Output of a DFT surrogate for real and hypothetical materials

With ML-r2SCAN+rVV10 shifted to the HSE06 gap, we obtain for C27H24FeN2 in P1 a direct absorption at 589 nm of 0.0 per μm.

With ML-r2SCAN+rVV10 shifted to the HSE06 gap, we obtain for Fr2Ba2BiSb in P4mm, no. 99 a direct absorption at 589 nm of 15.2 per μm.

Calculations on K3TlMn2Cl8 in P-3m1, no. 164 with ML-r2SCAN+U+rVV10 shifted to the HSE06 gap yield a direct absorption at 589 nm of 0.0 per μm.

Calculations on MgGe(PO4)2 in C2/m, no. 12 with ML-r2SCAN shifted to the HSE06 gap yield a direct absorption at 589 nm of 0.0 per μm.

With ML-r2SCAN+U shifted to the HSE06 gap, we obtain for Ni3TiO4 in P2_1/c, no. 14 a direct absorption at 589 nm of 2.7 per μm.

With ML-r2SCAN shifted to the HSE06 gap, we obtain for BaZr4(AsO4)6 in R-3, no. 148 a direct absorption at 589 nm of 0.0 per μm.

Calculations on Rb2Cu2CoO4 in P-1, no. 2 with ML-r2SCAN+U shifted to the HSE06 gap yield a direct absorption at 589 nm of 0.0 per μm.

With ML-r2SCAN shifted to the HSE06 gap, we obtain for KGd(SO4)2 in P-3, no. 147 a direct absorption at 589 nm of 0.0 per μm.

Calculations on Rb2MnCl5 in I4mm, no. 107 with ML-r2SCAN+rVV10 shifted to the HSE06 gap yield a direct absorption at 589 nm of 0.6 per μm.

With ML-r2SCAN+rVV10 shifted to the HSE06 gap, we obtain for BaHSe in P2_1/c, no. 14 a direct absorption at 589 nm of 0.0 per μm.

Calculations on Na2CoCrF7 in Imma, no. 74 with ML-r2SCAN+U shifted to the HSE06 gap yield a direct absorption at 589 nm of 0.0 per μm.

Calculations on ZnBe4S5 in Cmc2_1, no. 36 with ML-r2SCAN shifted to the HSE06 gap yield a direct absorption at 589 nm of 0.0 per μm.

Calculations on AgBTe2 in P-1 with ML-r2SCAN+rVV10 shifted to the HSE06 gap yield a direct absorption at 589 nm of 9.4 per μm.

Calculations on Ba3Ta2O8 in P4_2/nmc, no. 137 with ML-r2SCAN+U shifted to the HSE06 gap yield a direct absorption at 589 nm of 0.0 per μm.

Calculations on C12H16CoN2O8 in Imm2, no. 44 with ML-r2SCAN+rVV10 shifted to the HSE06 gap yield a direct absorption at 589 nm of 0.0 per μm.

Calculations on Nb3V4P2S6O31 in Pm, no. 6 with ML-r2SCAN+U shifted to the HSE06 gap yield a direct absorption at 589 nm of 1.2 per μm.